Estimates, from a fitted model

Columns: ML-estimated volume per atom [Å³]; ML-estimated total thermal conductivity [W/m·K]; ML-estimated Debye temperature [K]; ML-estimated heat of formation [eV atom⁻¹]
Sb4TeH26N4O20: 10.07 0.9 280 -0.92
MnN2SO8: 13.39 1.7 280 -0.93
RhInF6: 13.04 3.4 320 -2.23
BaNb2S6: 23.6 1.5 250 -1.35
Sr8EuIr3O19: 14.40 2.0 350 -2.37
Ca2Ge4B4O17: 11.07 3.5 560 -2.52
ScMnS3: 19.79 2.4 350 -1.56
tetragonal Nd2P10Mn3 (P4/mbm): 16.63 4.2 460 -0.71
SmPIr: 18.80 6.5 270 -1.24
PrPb6IO7: 21.3 0.9 170 -1.56
Mg2SbSO4F3: 13.65 1.8 370 -2.50
PbTi0.39Hf0.61O3 (P4mm): 13.63 1.7 300 -2.64
Rb0.08Cs0.92N2H5: 12.35 1.5 250 -0.29
Yb2MnTe2Se2O14: 14.35 2.2 310 -1.87
Sr2CuFeO3Te: 16.48 2.7 310 -2.04
LaSiAu: 22.9 5.9 260 -0.86